crystal & symmetry & case & theory & result \\
\hline
Be$_2$CeO$_4$ & Pbam, no. 55 & (110) slab & ML-r2SCAN & predicted band gap at the surface 1.9 eV \\
Ca8Al2Sn & Immm & - & ML-r2SCAN & bulk modulus −V(∂P/∂V) 28 GPa \\